Machine-learning estimates, not calculations

## monoclinic hafnium dioxide, substitutional Si impurity at the Hf site next to antisite O on the Hf sublattice
ML-HSE06 results
E_b (energy released on pairing) for (O_Hf-Si_Hf) (q = -3) formed from O_Hf (q = -3) + Si_Hf (q = 0): 0.99 eV

## β-trisilicon tetranitride, substitutional Li impurity at the Si site next to a substitutional C impurity at the Si site
surrogate HSE06 results
remark: shallow levels aren't counted
(3-/5-) CTL above the VBM: 5.36 eV

## rhombohedral lanthanum aluminum oxide, interstitial H next to a substitutional Y impurity at the Al site
estimated HSE06 results
E_b (energy released on pairing) for (Y_Al-Hᵢ) (q = -1) formed from Y_Al (q = 0) + Hᵢ (q = -1): 0.37 eV

## corundum aluminium oxide, vacancy-mediated Se diffusion on the O sublattice, +2 charge state
ML-predicted r2SCAN results
migration barrier: 2.65 eV